Approximate values from a learned model for possibly hypothetical materials (not first-principles results):

ML-r²SCAN predicts that SrY₃HfN₅ in Immm has a lattice contribution to the thermal conductivity at 300 K (directional average, single isotope per element, r2SCAN + BTE) of 6.7 W/mK. ML-r²SCAN gives RbInO₂ in Pna2₁ a r2SCAN electronic dielectric constant of 3.24. ML-r2SCAN, quasi-harmonic to first order gives Zr₃O₅(SO₃) in P2₁/c a direction-averaged linear expansion coefficient α_L(300 K) computed with the r2SCAN functional of 6.8 10⁻⁶/K. ML-r2SCAN+rVV10 predicts that the (022̄1) Sb₂AlTe₄ surface in R3̄m has an electron work function of 4.48 eV. ML-r2SCAN+rVV10 predicts that the ZrOsSe₄ bilayer (remark: this method failed a lab check) has a reversible work of separation per unit interface area of 0.338 J m⁻². ML-r2SCAN+rVV10 predicts that a-(SiO₂)₀.₅₈(ZrO₂)₀.₃₄(GeO₂)₀.₀₈ (remark: a learned potential made the glass) has a formation energy of -3.07 eV/atom. ML-r²SCAN gives paired Mg-on-Zn and Zn-on-Mg antisites in Mg₂Zn₃GeSe₆ in Cc (charge: 0) an energy cost of swapping two nearby atoms of -0.29 eV. ML-r²SCAN predicts that amorphous Al45La41Bi14 oxide (remark: a learned potential made the glass) has a dielectric constant κ (static) of 17.7. ML-r²SCAN predicts that LaAu₂Pt₂ in I4/mmm has a resistivity ρ at 300 K of 23.2 μΩ·cm. ML-r2SCAN+rVV10 with HSE06 band edges predicts that a MnO₂(101)/Xe(111) stack, fit 2 has a valence band offset of the film with respect to the substrate of 0.37 eV. ML-r2SCAN+rVV10 predicts that CsRbTiSeO₂ in P1̄ (temperature: 300) has a lattice contribution to the thermal conductivity at 300 K (directional average, single isotope per element, r2SCAN + BTE) of 0.73 W/mK. ML-r2SCAN+rVV10 predicts that amorphous Mg69Co31 oxynitride with 40% N (remark: a learned potential made the glass) has a ρ of 3.64 g/cc.